Estimates, from a fitted model

# ML-estimated volume per atom [Å³]; ML-estimated bulk modulus [GPa]
VH8C5SNO3, 10.1 16.8
InPSe3S, 26 25.8
Sm2GdPO7, 13.0 142
Ba2GaGe0.8Sn0.2N, 27 45.9
Rb3InAs2, 37 18.2
Tl2PbGe3O9, 15.7 66
LaKPd, 35 21.2
Re3S4Cl, 21 26.1
KH6SO6F, 11.0 21.7
EuCo3(BO3)4, 9.5 168
SrFe2, 20 60
Na5V5FeBr6O13, 18.3 34.3
Ca4Cd2Ag3P5, 21 61
NaEuTiO4, 12.7 117
Mg7Si3S12F2 (Pnma), 19.1 63
CdGaSb2, 30 51
ScAl2Ge2, 19.3 82
YbPbAu, 25 69
Rb6FeP5Cl5F5, 25 17.6
KNiHSO5, 11.7 49.8
SrFe0.82Ni0.18O3, 11.6 142
Gd2Zn(SeO4)2(TeO3)2, 14.0 67
HoB2Rh3, 12.9 230
Ba3C2O7, 16.3 54
SmI3Br6, 38 10.4
Ni0.95Ge0.05, 11.0 192
Dy4Al12Cr, 18.6 91
SmPdPb (P-62m), 23 86
KNb3VCl11, 23 26.3
Pr2Si3Ag, 21 88
Cs3As2Cl3O9F6, 19.2 14.4
LaCr2Pt2N, 15.8 163